Estimates, from a fitted model

# ML-estimated atomic volume [Å³ per atom]
K$_{2}$Se$_{3}$As$_{4}$O$_{20}$: 13.88
VAl$_{2}$Ni: 13.52
Y$_{3}$Ga$_{13}$Fe$_{4}$: 16.52
SmOsC$_{3}$Cl$_{3}$O$_{3}$: 21.1
Pr$_{7}$RhBr$_{12}$ (R$\bar{3}$, rhombohedral): 33.5
CuWC5BrNO4: 17.86
CrH$_{6}$O$_{8}$V: 9.84
Ba$_{3}$TiBe$_{2}$Si$_{2}$P$_{6}$O$_{20}$: 13.85